Formula & Symmetry & Theory & Remark & Result \\
\hline
monoclinic MgIBr$_{4}$ & C2/c & ML-r²SCAN+U+rVV10 & - & predicted band gap with spin-orbit coupling 1.3 eV \\
amorphous Al49Te32S19 & - & ML-r²SCAN+rVV10 & a learned potential made the glass & mean coordination 4 \\
monoclinic W$_{2}$Cu$_{4}$Pt$_{3}$ & C2/m & ML-r2SCAN & - & daylight through a 10 nm film 14 % \\
rhombohedral FrAtCl$_{6}$ & R-3m & ML-r²SCAN + SOC & - & conduction spin splitting coefficient α 0.000 eV Å \\
Fm-3m Ca(100) on P63mc ZnO(11-20) & - & ML-r²SCAN+rVV10 with HSE06 band edges & this method failed a lab check & hole barrier 2.6 eV \\
hexagonal La$_{7}$Y$_{7}$ZrAu & P6$_{3}$mc & ML-r2SCAN & - & absorption of a small sphere in water (700 to 1350 nm) 4.2 μm²/μm³ \\
cubic AuW$_{2}$ & Fd-3m & ML-r2SCAN & - & plasmonic quality −ε1/ε2 at 633 nm 0.1 \\
ThP2O7 & Pa-3 & ML-r2SCAN & - & predicted least direct gap slope with log volume -7.8 eV \\